MnBaH9 (space group P6_3/mmc)
functional: ML-DFT-r2SCAN
distance to the next valence band: 0.002 eV

Cs2LiGaF6 (space group R-3m)
functional: ML-DFT-r2SCAN
distance to the next valence band: 0.001 eV

Cd7Zn3Ca7Ba7As2P14 (space group Cmc2_1)
functional: ML-r²SCAN+rVV10
distance to the next valence band: 0.004 eV

YF5 (space group I4/m)
functional: ML-r²SCAN+rVV10
distance to the next valence band: 0.004 eV